# Machine-learning estimates for possibly hypothetical materials (not calculations)

According to ML-r2SCAN+rVV10, the point defect V_{Te}⁰ in Cu₂HgGeTe₄ in #121 (Te-rich chemical potentials) has an E_f of 1.7 eV.